A fitted model's guesses for possibly hypothetical materials

Crystal, Theory, Remark, Young modulus [GPa]
a-Ge20Si27Ga12Te41, ML-r²SCAN+rVV10, a learned potential made the glass, 40.9